Machine-learning estimates for possibly hypothetical materials.

AuSn2Pd3 [P2_1/m, monoclinic]; ML-r2SCAN meta-GGA; resistivity times mean free path along worst axis 20.3 ×10⁻¹⁶ Ω m²
Y3Cu4As4C2 [I4/mmm]; ML-r2SCAN meta-GGA; resistivity times mean free path along worst axis 106 ×10⁻¹⁶ Ω m²
Pt2Rh3Sc3 [Pmmm, orthorhombic]; ML-r2SCAN meta-GGA; resistivity times mean free path along worst axis 12.4 ×10⁻¹⁶ Ω m²
SrNi2InTl [P4/nmm]; ML-r2SCAN meta-GGA; resistivity times mean free path along worst axis 20.2 ×10⁻¹⁶ Ω m²